Estimates for ideal, clean interfaces

Compound & Method & Remark & Work of separation [J/m²] \\
\hline
TiAl$_3$ (112) on Pt$_3$Si (10$\bar{1}$) & ML-r2SCAN+rVV10 & - & 3.62 \\
Nb$_2$GaC (0001) on Fe$_2$B (101) & ML-r2SCAN+rVV10 & - & 4.7 \\
Ag(111) on MoB2(10−14) (rhombohedral MoB2 structure) & ML-r2SCAN+rVV10 & this method has passed no lab check, and failed one on pairs that react & 2.29 \\
Cmcm Sr3Sn2O7(100) on R-3m LaCuO2(01-12) & ML-r2SCAN+rVV10 & - & 0.89 \\
NiGe (001) on KBr (100) & ML-r2SCAN+rVV10 & this method failed a lab check: work of separation & 0.33 \\
Fddd RuAl2(001) on R-3m RbHoSe2(10-14) & ML-r2SCAN+rVV10 & - & 1 \\
TaRu (110) on YN (100) & ML-r2SCAN+rVV10 & this method failed a lab check: work of separation & 2.87 \\
Ru (10$\bar{1}$0) on Pt$_2$Si (101) & ML-r2SCAN+rVV10 & - & 3.68 \\
TbZn (100) on HfMo$_2$ (100) & ML-r2SCAN+rVV10 & - & 3.69 \\
YZn (100) on KCl (100) & ML-r2SCAN+rVV10 & this method failed a lab check: work of separation & 0.35 \\
P63/mmc Ti2InN(0001) on Pnma PdGe(011) & ML-r2SCAN+rVV10 & - & 3.52 \\
MnGa (001) on AgGaSe$_2$ (110) & ML-r2SCAN+rVV10 & this method failed a lab check: work of separation & 2.02 \\
Pm-3m ZrRh3(111) on Ccce AuSn4(010) & ML-r2SCAN+rVV10 & - & 2.77 \\
PtSi (101) on YGa$_2$ (11$\bar{2}$0) & ML-r2SCAN+rVV10 & - & 2.74 \\
I4/mmm Ca4P2O(001) on Fm-3m CaF2(111) & ML-r2SCAN+rVV10 & - & 0.61 \\
Hf$_2$Te (100) on ZnTiO$_3$ (10$\bar{1}$4) & ML-r2SCAN+rVV10 & this method failed a lab check: work of separation & 1.7 \\